formula; space group; case; functional; remark; result
NiGeBr₆; P3̄1c, #163; -; ML-r2SCAN+U; -; modulus of rigidity 8.6 GPa
Fd-3m Ge(111) on R-3m SrSn2As2(0001); -; -; ML-r2SCAN+rVV10; this method failed a lab check; ideal work of separation 0.89 J/m^2
Al35N36H3; P3m1; at 300 K; ML-r2SCAN; -; κL (isotopically pure) 108 W/m·K
Mg3BN3; P63/mmc; Si on B's site; ML-r2SCAN with HSE06 band edges; further charges may be stable; (0/+1) CTL above the VBM 0.53 eV
Hf4Co4Si7; P4/mmm; Co and Si on each other's sites, charge: 0; ML-r2SCAN; -; formation energy of a pair of neighbouring anti-site defects 1.86 eV
BeGa₂S₄; I4̄, #82; -; ML-r2SCAN, quasi-harmonic to first order; -; mean linear thermal expansion coefficient at room temperature from r2SCAN 7.4 10⁻⁶/K
ZrAg/AlGaAs₂(110) Schottky contact; -; -; ML-r2SCAN with HSE06 band edges; this method failed a lab check; n-type Schottky barrier 0.78 eV
ZrSb(PO4)3; P-1; -; ML-HSE06; -; formation enthalpy -2.39 eV atom⁻¹
As₂(SO₄)₃; P2₁/c, #14; C substituting for As (CAs); ML-r2SCAN with HSE06 band edges; further charges may be stable; (-1/0) CTL above the VBM 2.29 eV
Co₆Rh₂Si₃; Ibam, #72; -; ML-r2SCAN, from the Fermi surface; -; mean plasma frequency 3.04 eV
melt-quenched amorphous Zr₀.₅₈Y₀.₂₆La₀.₁₆O₁.₇₉; -; -; ML-r2SCAN+rVV10; a learned potential made the glass; formation energy per atom (E_form) -3.75 eV atom⁻¹
Mn₂SnSe₄; Pnma, #62; Li substituting for Mn (LiMn); ML-r2SCAN+rVV10 with HSE06 band edges; further charges may be stable; (-1/0) CTL above the VBM 0.14 eV
Ba₂HfReN₅; Pnma, #62; -; ML-r2SCAN; -; mean linear CTE at room temperature 9.5 10⁻⁶/K
Sn-terminated CaSnO₃(010)–Al(111) interface; -; -; ML-r2SCAN+rVV10; this method failed a lab check; ideal work of separation 2.20 J/m^2
VPd₂/AlAs(001) Schottky contact; -; -; ML-r2SCAN with HSE06 band edges; this method failed a lab check; n-type Schottky barrier 0.94 eV
GaAl7N8; Cm; B on Ga's site; ML-r2SCAN with HSE06 band edges; further charges may be stable; (0/+1) CTL above the VBM 0.71 eV
Pnnm PtO₂(100) deposited on Fm3̄m Ag(100); -; -; ML-r2SCAN+rVV10; this method failed a lab check; ideal work of separation 2.17 J/m^2
amorphous P50Zr42Mg8 oxide; -; -; ML-r2SCAN; a learned potential made the glass; static dielectric constant ε0 10.1
ScAl₇V₂₄O₇₂; P1̄, #2; evaluated at temperature T = 300 K; ML-r2SCAN; -; κL (isotopically pure) 2.27 W/m·K
CaV₂O₆; C2/m, #12; neutral vanadium vacancy (Vac_V), V-rich chemical potentials; ML-r2SCAN; -; formation enthalpy 11.97 eV
two-layer V₂SiAsSe₂; -; -; ML-r2SCAN+rVV10; this method failed a lab check; W_sep 0.392 J/m^2
ScNi₂Ga/F-terminated diamond(110) Schottky contact; -; -; ML-r2SCAN with HSE06 band edges; this method failed a lab check; n-type Schottky barrier 0.72 eV
Ca15Al12B8O45; P-1; -; ML-r2SCAN; -; low-frequency dielectric constant 11.2
LaNb₆Sn₆; P6/mmm, #191; -; ML-r2SCAN; -; Drude plasma frequency 2.28 eV
Si₂₈B₄C₃₁; P4̄3m, #215; -; ML-r2SCAN; -; high-frequency dielectric constant 6.65
Zr₅Si₃/diamond(110) Schottky contact; -; -; ML-r2SCAN with HSE06 band edges; this method failed a lab check; n-type Schottky barrier 4.29 eV
Ga; I41/amd; dilute Si solute; ML-r2SCAN; -; heat of solution ΔH_sol from the pure element 0.76 eV
Ir(111) on HfC(110) (rock salt structure); -; -; ML-r2SCAN+rVV10; this method failed a lab check; ideal work of separation 5.10 J/m^2
CsTeO₂F; Cm, #8; -; ML-r2SCAN+rVV10; -; electron effective mass m* 1.01 m₀
Ga6AlSn; P4/mmm; -; ML-r2SCAN; -; estimated band gap Eg 0.00 eV
Zn₄Al₃; C2/m, #12; -; ML-r2SCAN, quasi-harmonic to first order; -; mean linear thermal expansion coefficient at room temperature from r2SCAN 21.2 10⁻⁶/K
Ibam Ba2ZnBi2(010) on I-42d CuInSe2(110), fit 2; -; -; ML-r2SCAN+rVV10 with HSE06 band edges; -; hole barrier from Ba₂ZnBi₂ into CuInSe₂ 0.99 eV